| crystal | symmetry | case | functional | r2SCAN-BTE orientationally averaged lattice thermal conductivity at room temperature in the isotopically pure limit [W m⁻¹ K⁻¹] |
|---|---|---|---|---|
| P2 Pd1 | P21/c, No. 14 | temperature: 300 | ML-r2SCAN+rVV10 | 45 |